Estimates, from a fitted model

# ML-estimated bandgap [eV]; ML-estimated Debye temperature Θ_D [K]; ML-estimated incompressibility [GPa]; ML-estimated indentation hardness [GPa]; ML-estimated total thermal conductivity [W/(m K)]
RbCl0.9Br0.1: 7.84, 164, 16.5, 0.11, 1.92
Ca2Cu3(ClO2)2: 1.61, 321, 52, 3.5, 4.62
Cd1.6Pd0.4Os2O7: 0.23, 381, 173, 8.0, 4.31
CsCrS2: 1.65, 249, 44.1, 2.6, 1.57
Sn0.88Al0.12O2: 4.09, 555, 215, 13, 26.6
Li1.6Zn1.25Sn0.833Ge0.147Se4 [I-4]: 1.93, 237, 38.1, 2.1, 2.51
KYTe2: 2.44, 200, 29.7, 1.3, 2.20
La3InS5.98Se0.02: 1.95, 281, 71, 2.8, 1.17